Properties predicted by machine learning for possibly hypothetical materials:

When Ti2NbP2 [P4/mbm] is calculated with ML-DFT-r2SCAN, the resistivity–mean free path product along the best axis is 12.1 ×10⁻¹⁶ Ω m².
We ran ML-DFT-r2SCAN on LaAlN2 [I-42d] (temperature: 300 K) and found that its off-diagonal contribution to lattice thermal conductivity in percent is 4.1.
When Cs2Sb4O11 [C2/m] is calculated with ML-DFT-HSE06, the atomic volume is 16.3 A^3/atom.
We ran ML-r2SCAN+rVV10 shifted to the HSE06 gap on MgIn3SnP5 [P1] and found that its maximum theoretical PV efficiency for a 0.5-micrometer-thick absorber (direct absorption only) is 26.1 %.
When ZnTlF4 [P1] is calculated with ML-DFT-r2SCAN, the cohesive energy E_c is 3.42 eV atom⁻¹.
We ran ML-DFT-r2SCAN on SrMg3Sb4Ir12Ru4 [P-3m1] and found that its interband imaginary permittivity ε″ at 5 eV is 8.09.
When CsF (110) [Fm-3m] on a La2Zr2O7 (110) [Fd-3m] substrate is calculated with ML-r2SCAN+rVV10, the interface dipole potential is -1.40 eV.
We ran ML-r2SCAN+rVV10 on a neutral Se vacancy in Zn3Zr2Se6 [C2] and found that its change in net magnetic moment per vacancy is 0.003 μ_B.